At the ML-r2SCAN on a learned potential's paths level, V_Sc migration in Sc5Ga3 [C2/m] (path: the easiest) shows an E_mig of 0.73 eV.
At the ML-r2SCAN+rVV10 level, the (110) surface of Cs3P3Se20S2 [Pca21] (from the bulk band edges) shows an ionization energy of 5.35 eV.
According to ML-r2SCAN meta-GGA, amorphous W40B24Hf23Ge13 oxide (remark: a learned potential made the glass) has a total dielectric constant (electronic + ionic) of 8.6.
According to ML-DFT (PBEsol), ScS3V4Mo4B8C4 [Amm2] has a B0 of 223 GPa.
According to ML-r2SCAN+U, MgZr2V2NiO10 [P-1] has a CBM effective mass of 8.3 m0.
According to ML-r2SCAN+rVV10, Zr(0001) on HfC(001) (rock salt structure) (remark: this method failed a lab check) has a reversible work per unit area to separate the interface into two free surfaces of 3.21 J/m2.
According to ML-r2SCAN+rVV10, Fr3Ca2CdCl9 [P2/m] has a predicted band gap of 4.84 eV.
At the ML-r2SCAN meta-GGA level, Ag7Sb(110) [P21/m] shows a surface energy of 0.78 J/m2.
At the ML-r2SCAN+rVV10 level, NbSi2 (0001) covered by AuSn (10-11) (remark: this method failed a lab check) shows a work per unit area to separate the interface into two free surfaces of 2.34 J/m2.
At the ML-r2SCAN with HSE06 band edges level, the Al_Mg defect in double perovskite calcium magnesium tungstate (remark: further charges may be stable) shows a (+1/0) charge transition level above the VBM of 4.10 eV.
According to ML-HSE06 hybrid DFT, the V_N defect in C9H13N3O3 [P-1] (remark: further charges may be stable) has a (0/-1) charge transition level above the VBM of 3.05 eV.
According to ML-r2SCAN+rVV10, TiVSe2 [P63/mmc] has a predicted band gap of 0.00 eV.
At the ML-r2SCAN+rVV10 level, B14H8S4 [Cc] shows a predicted band gap of 3.33 eV.
At the ML-r2SCAN meta-GGA level, amorphous Te58Zn29Y9Si4 (remark: a learned potential made the glass) shows a density of 5.35 g/cm³.
At the ML model of a dielectric-dependent hybrid + SOC level, Y0.5Bi0.5ScO3/SrSnO3 on PbHf0.75Sn0.25O3(001) (remark: this method failed a lab check) shows a conduction band offset ΔEc (positive if lower in Y0.5Bi0.5ScO3) of -1.42 eV.
According to ML-r2SCAN+rVV10, tetragonal ZrO2 (001) covered by TaSi2 (10-10) (remark: this method failed a lab check) has a work per unit area to separate the interface into two free surfaces of 1.90 J/m2.